Machine-learning estimates, not calculations

wurtzite AlN, W in place of one Al atom next to an extra, interstitial H atom; surrogate HSE06 (remark: shallow levels aren't counted); transition level above valence band (+4/+2): 0.98 eV
α-quartz SiO2, Si at a site normally held by O in the first coordination shell of substitutional F on the O site; estimated HSE06 (remark: shallow levels aren't counted); energy of the 0/-1 transition above the valence band top: 4.17 eV
diamond cubic Si (space group Fd-3m), 1NN complex of the Mn_i defect with one In atom in place of a host Si atom; estimated HSE06 (remark: shallow levels aren't counted); thermodynamic +1/0 level above the valence band: 0.84 eV
α-Al2O3, Cl at a site normally held by O with an interstitial Cu atom as its nearest neighbour; surrogate HSE06 (remark: shallow levels aren't counted); +4/+3 thermodynamic level (from VBM): 0.51 eV
bixbyite In2O3, nearest-neighbor pair of an extra, interstitial Ni atom and S substituting for O; estimated HSE06 (remark: shallow levels aren't counted); transition level for +1/0 relative to the VBM: 2.38 eV
4H-silicon carbide, Hf at the C position complexed with vanadium at the C position; estimated HSE06 (remark: shallow levels aren't counted); triple donor level (2+/3+) above Ev: 0.53 eV
monoclinic HfO2 (space group P21/c), single B atom replacing Hf next to F at an interstitial site; estimated HSE06 (remark: shallow levels aren't counted); transition level above valence band (-3/-4): 5.61 eV